Throughout this document, values are a machine-learned model's estimates of what the named functional would produce, not calculations or measurements. Some random noise has been added.

In the case of Re(0001) on MgWO$_4$(-111) with 1.2e15 F atoms per square centimetre trapped beneath the film (remark: not checked against measurements), the relaxed work of separation (impurity left on the energetically preferred surface) from ML-predicted DFT-r2SCAN is about 0.2 J m-2.
ML-predicted r2SCAN+rVV10 | the Nb(110)/polar orthorhombic hafnia-type HfO$_2$(210) interface after the addition of a sheet density of 7.9e14 F atoms per cm² (remark: this method failed a lab check: a work of adhesion's change between two substrates) | relaxed separation energy per unit area | 1.2 J m-2
The film-substrate work of separation (including relaxation, with the impurity remaining on the surface where it is more stable) obtained with ML-predicted r2SCAN+rVV10 for the In(101)/TiO2-ended SrTiO$_3$(001) stack with 9.2e14 atoms/cm² of F between the layers (remark: this method failed a lab check: a work of adhesion's change between two substrates) is 1.36 J m-2.
The ML-predicted r2SCAN+rVV10 functional places the film-substrate work of separation (including relaxation, with the impurity remaining on the surface where it is more stable) for the Rh(001)/quartz-type SiO$_2$(0001) interface with Mg impurities at 2.9e14 cm⁻² (remark: this method failed a lab check: a work of adhesion's change between two substrates) at 0.64 J m-2.
ML-predicted r2SCAN+rVV10 interfacial work of separation for the In(101)-on-N-ended Ta$_2$N(-12-11) interface carrying a sheet density of 7.8e14 S atoms per cm² (remark: this method has passed no lab check, and failed one on pairs that react): 0.3 J m-2.
Based on ML-predicted r2SCAN+rVV10, the relaxed work of separation (impurity left on the energetically preferred surface) for the Sn(100)/HfN(001) interface with Si at 0.25 monolayer coverage (remark: this method has passed no lab check, and failed one on pairs that react) is estimated at 1.1 J m-2.
Next is Ru(0001) in contact with B-ended ZrB$_2$(0001) across an interface containing 9.0 atoms/nm² of O (remark: this method has passed no lab check, and failed one on pairs that react), where ML-predicted r2SCAN+rVV10 puts the relaxed work of adhesion at 1.0 J m-2.
Method: ML-predicted DFT-r2SCAN; property: relaxed work of separation; structure: the TiN(001)/C-ended W$_2$C(110) interface with C at 6.3 atoms per nm² (remark: not checked against measurements); value: 1.2 J m-2.
For Pt(001)/WO$_3$(010) with 9.0e14 C atoms per square centimetre between film and substrate (remark: not checked against measurements), the relaxed separation work at the ML-predicted DFT-r2SCAN level of theory is 0.2 J m-2.
Entry for Nb(110) deposited over 3.0 atoms/nm² of B on LaOCl(001) (remark: this method failed a lab check: a work of adhesion's change between two substrates): ML-predicted r2SCAN+rVV10 relaxed interfacial work of separation = 0.87 J m-2.
The ML-predicted r2SCAN+rVV10 relaxed separation energy per unit area for the Au(111)/MoC(10-10) interface with B at a coverage of 0.42 ML (remark: this method has passed no lab check, and failed one on pairs that react) is about 1.7 J m-2.
Method: ML-predicted DFT-r2SCAN; property: interfacial work of separation (both surfaces relaxed, impurity retained by the one that binds it more strongly); structure: the Sr(001)-on-YSi(010) interface carrying 1/2 ML of O (remark: not checked against measurements); value: 1.0 J m-2.
This section concerns the Ce(111)/Sr-ended SrHfO$_3$(101) interface with a sheet density of 2.3e14 H atoms per cm² (remark: this method failed a lab check: a work of adhesion's change between two substrates), whose impurity-modified work of separation in ML-predicted r2SCAN+rVV10 is 1.3 J m-2.
